Estimates for ideal, clean interfaces

- I4/mcm V5Si3(110) on Pm-3m HfRu(110): estimated r²SCAN+rVV10 work of separation 4.25 J/m²
- cubic TiW(110) [bcc (110)] grown on tetragonal Ni3P(110): estimated r²SCAN+rVV10 work of separation 4.25 J/m²
- P21/m TaS3(10-2) on Cmcm SrSn(010): estimated r²SCAN+rVV10 work of separation 0.76 J/m²
- trigonal BeF2(10-11) grown on orthorhombic Ba2ZnAs2(010): estimated r²SCAN+rVV10 work of separation 0.73 J/m²
- Pt(001) coating on MoN(0001): estimated r²SCAN+rVV10 (remark: this method has passed no lab check, and failed one on pairs that react) work of separation 3.16 J/m²
- Fm-3m Cu(110) on C2/m Nb2Se(001): estimated r²SCAN+rVV10 work of separation 1.9 J/m²
- cubic Fe(100) grown on cubic InP(110): estimated r²SCAN+rVV10 (remark: this method failed a lab check: work of separation) work of separation 2.42 J/m²
- hexagonal Hf(10-10) grown on cubic Ni3Ge(100): estimated r²SCAN+rVV10 work of separation 5.39 J/m²
- hexagonal Hf5Al3N(0001) grown on tetragonal MnIr(110): estimated r²SCAN+rVV10 work of separation 4.48 J/m²
- pyrite-type PdSb2(100) grown on rock-salt MgO(100): estimated r²SCAN+rVV10 (remark: this method failed a lab check: work of separation) work of separation 0.41 J/m²
- orthorhombic RuB2(110) grown on cubic Mo3Ge(110): estimated r²SCAN+rVV10 work of separation 4.83 J/m²
- rhombohedral KErTe2(10-14) grown on cubic SiC2N4(110): estimated r²SCAN+rVV10 work of separation 0.36 J/m²